Surrogate-model predictions

ferroelectric orthorhombic HfO2, one Y atom in place of a host Hf atom as a nearest neighbour of interstitial Mn by ML-HSE06 -> complex binding energy, Y_Hf(-1) + Mn_i(0) → Y_Hf–Mn_i(-1) 0.18 eV
crystalline InGaZnO4, with Ga and Zn ordered in rows, F on O's site next to Fe on Zn's site by estimated HSE06 -> binding energy for F_O(+1) + Fe_Zn(+1) → F_O–Fe_Zn(+2) -0.49 eV